HfTi2O5 (hafnium titanium oxide) (P-1) / ML-r2SCAN+U / conduction-band effective mass: 3.9 m0
ZrHg3Se2Cl6 (P21/c) / ML-r2SCAN+rVV10 / conduction-band effective mass: 1.17 m0
NdHTe (P4/nmm) / ML-r2SCAN+rVV10 / conduction-band effective mass: 0.33 m0
RbLi2CuSe2 (I4/mmm) / ML-r2SCAN+rVV10 / conduction-band effective mass: 0.37 m0
intermetallic Cs7Sc2MnBi5 (P4212) / ML-r2SCAN+rVV10 / conduction-band effective mass: 0.99 m0
N12H4Br4O2 (P21/c) / ML-r2SCAN+rVV10 / conduction-band effective mass: 4.2 m0
Cs3LuAs2 (cesium lutetium arsenide) (Ibam) / ML-r2SCAN+rVV10 / conduction-band effective mass: 0.34 m0
V3AsO9 (Cc) / ML-DFT (r2SCAN) / conduction-band effective mass: 2.8 m0